Output of a DFT surrogate for materials that may not exist.

ML-r2SCAN meta-GGA predicts that Fe–Ta–Si amorphous alloy (61 at.% Fe, 16 at.% Ta and 23 at.% Si) (remark: a learned potential made the glass) has a density ρ of 9.05 g/cm3.
ML-r2SCAN+U predicts that ITcF6 (R-3) (remark: without LO-TO splitting) has a highest Γ-point phonon frequency of 617 cm^-1.
ML-r2SCAN meta-GGA predicts that a neutral In vacancy in Mg$_{4}$InGa (C2/m) (In-rich) has a defect formation energy of 0.78 eV.
ML-r2SCAN meta-GGA gives MnMo$_{14}$Ge (Cmmm) a G of 112 GPa.
ML-r2SCAN+rVV10 with HSE06 band edges gives the SrSiO$_{3}$(10$\bar{1}$) [C2/c]/TeO$_{2}$(110) [P4$_{1}$2$_{1}$2] heterojunction a valence band offset of SrSiO$_{3}$ with respect to TeO$_{2}$ of -1.50 eV.
ML-r2SCAN meta-GGA gives AgRhSi$_{2}$ (Pmmn) a predicted bandgap energy of 0.00 eV.
ML-r2SCAN meta-GGA predicts that LiPtRhO$_{4}$ (P2$_{1}$/m) has a clamped-ion permittivity ε$_{∞}$ computed with the r2SCAN functional of 6.83.
ML-r2SCAN+rVV10 gives a-Si$_{0.65}$Ti$_{0.31}$Mg$_{0.04}$O$_{x}$ (remark: a learned potential made the glass) a Young's modulus E of 67 GPa.
ML-r2SCAN+rVV10 gives LaIn$_{2}$Br$_{5}$ (Pnma) a formation energy per atom of -1.52 eV/atom.
ML-r2SCAN meta-GGA gives Na4OI2 (I4/mmm) a clamped-ion permittivity ε$_{∞}$ computed with the r2SCAN functional of 3.16.
ML-r2SCAN+U predicts that Hg8CoGa7O24 (Pm-3m) has a predicted bandgap energy of 0.00 eV.
ML-DFT (PBEsol) predicts that ScIrB2 (Pnma) has a bulk modulus B of 239 GPa.
ML-r2SCAN meta-GGA gives Fe–Ta–B amorphous alloy (66 at.% Fe, 14 at.% Ta and 20 at.% B) (remark: a learned potential made the glass; the modulus is about 15% above a fully relaxed glass's) a Young's modulus E of 177 GPa.
ML-r2SCAN+rVV10 predicts that a-Ta$_{0.59}$Nb$_{0.38}$W$_{0.03}$O$_{x}$ (remark: a learned potential made the glass) has a formation energy E$_{f}$ of -2.92 eV/atom.
ML-r2SCAN meta-GGA predicts that Nb$_{5}$Si$_{3}$ in contact with CdSe(0001) has a γ$_{int}$ of 0.76 J/m^2.
ML-r2SCAN meta-GGA gives Cs$_{4}$Mg$_{2}$PbSn(122) surface (Amm2) an ionisation energy of 1.95 eV.
ML-r2SCAN+rVV10 gives Sr$_{2}$Au$_{2}$Bi(211) surface (P4/mbm) a workfunction of 3.17 eV.
ML-r2SCAN+rVV10 gives monolayer PtS2 on TiTe2 an unrelaxed work of adhesion of 0.27 J/m^2.
ML-r2SCAN+U predicts that Ru(SO$_{4}$)F(010) surface (P$\bar{1}$) (from the bulk band edges) has an ionisation energy of 7.17 eV.
ML-RPBE predicts that WFe$_{6}$In$_{5}$(110) surface (Cmmm) has an E$_{ads}$(H) from RPBE of -0.34 eV.
ML-r2SCAN+rVV10 predicts that Cs2RuBr2Cl4 (I4/mmm) has an electron band mass of 12.3 mₑ.
ML-r2SCAN meta-GGA gives Mn$_{5}$NTe$_{4}$(103) surface (P$\bar{1}$) a workfunction of 4.66 eV.
ML-r2SCAN+rVV10 gives Rb5PdH2 (P63/mmc) a formation energy per atom of -0.07 eV/atom.
an ML model of the study of a defect (r2SCAN+rVV10, against HSE06's band edges) predicts that interstitial H in Zn$_{4}$Te$_{3}$Se (P$\bar{4}$3m) (remark: further charges may be stable) has an E$_{form}$ (mid-gap Fermi level, growth conditions favoring the defect) of 2.13 eV.
ML-r2SCAN meta-GGA predicts that CaY4ScZn2MoN9 (I-4) (at 300 K) has an isotopically pure lattice thermal conductivity of 5.5 W/(m K).
ML-r2SCAN with hybrid band edges predicts that an a-Be$_{0.9}$Hf$_{0.1}$O$_{0.67}$N$_{0.29}$ gate dielectric on GaN (remark: a learned potential made the glass; this method failed a lab check) has an electron barrier height of 2.27 eV.
ML-r2SCAN meta-GGA gives SiCu$_{2}$Zn$_{5}$(100) surface (P4/mmm) a workfunction of 4.39 eV.
ML-r2SCAN meta-GGA gives an Au$_{3}$Zr electrode on a-HfO$_{2}$ (remark: a learned potential made the glass; this method failed a lab check) a gate electrode EWF of 3.95 eV.
ML-r2SCAN with hybrid band edges predicts that amorphous Si0.6Ba0.4O1.6 on GaAs (remark: a learned potential made the glass; this method failed a lab check) has an electron barrier height of 2.59 eV.
ML-r2SCAN+rVV10 gives a-Si-Sr-Al-O-N (cation ratio Si:Sr:Al = 57:29:14, N/(N+O) = 0.16) (remark: a learned potential made the glass) a Young's modulus E of 81 GPa.
ML-r2SCAN meta-GGA gives Cr$_{3}$Ir$_{7}$ (Amm2) a Drude plasma energy ħΩ_p of 4.18 eV.
ML-r2SCAN+rVV10 predicts that a-B$_{0.52}$Si$_{0.35}$Al$_{0.13}$O$_{x}$ (remark: a learned potential made the glass) has a density ρ of 2.06 g/cm3.